Surrogate-model predictions

ML-estimated r2SCAN+rVV10 predicts that a Nb3Pt (110)/KCl (110) junction (remark: this method failed a lab check: work of separation) has a work of separation of 0.75 J/m². ML-estimated r2SCAN+rVV10 gives an Ag (110)/MoP2 (010) junction a work of separation of 1.48 J/m². ML-estimated r2SCAN+rVV10 predicts that a Co2FeAl (111)/Mo2C (010) junction has a work of separation of 5.15 J/m². ML-estimated r2SCAN+rVV10 predicts that a Cr3C2 (001)/AlInN2 (100) [wurtzite (11-20)] junction (remark: this method failed a lab check: work of separation) has a work of separation of 2.95 J/m².